The numbers that follow are not calculations or measurements: all are machine-learned estimates of what the specified method would give. Some random noise has been added.

The ML-estimated r2SCAN result for the work of separation of a layer of In(101) on a substrate of TiO2-ended SrTiO3(001) (cubic perovskite structure) with 6.6e14 N atoms per square centimetre sandwiched between them (remark: not checked against measurements) is 0.6 J/m².
The table lists the ML-estimated r2SCAN+rVV10 relaxed adhesion energy (work per area to split the interface, minimized over which surface keeps the impurity) for Sn(100) on delafossite-type PdCoO2(01-12) with C at a dose of 8.7e14 cm^-2 between them (remark: this method has passed no lab check, and failed one on pairs that react) as about 0.7 J/m².
For reference, the ML-estimated HSE06 interstitial trapping energy for the Nb interstitial held at the dopant-decorated vacancy C4V in Ge (remark: all defects neutral) is about 5.2 eV.
For the interface segregation energy of one Fe atom in an interstitial position where amorphous Mg0.8Al0.2O1.1 meets Si(001) (remark: an idealized interface; a learned potential made the glass), ML-estimated r2SCAN yields 0.01 eV.
The predicted minimum segregation energy (interface minus semiconductor interior, at the most favourable site) for the VB/Ge(001) interface with one Pd atom in an interstitial position (remark: an idealized interface), using ML-estimated r2SCAN, is -1.9 eV.
Here the relaxed adhesion energy (work per area to split the interface, minimized over which surface keeps the impurity) for the CuAu(101)/Nb2C(01-11) (anti-CdI2 structure) interface after the addition of an amount of Ti equivalent to 1/2 ML (remark: this method has passed no lab check, and failed one on pairs that react) is given by ML-estimated r2SCAN+rVV10 as 4.0 J/m².
Estimated defect-pair binding energy for a complex of an extra Ag atom on the monolayer and Sn occupying one Mo site at nearest-neighbour separation in monolayer MoS2 (remark: all defects neutral) (ML-estimated HSE06): 1.6 eV.
With ML-estimated r2SCAN, the interface segregation energy for the Ga-on-Si substitution where Sb meets Si(001) (remark: an idealized interface) is about -1.0 eV.
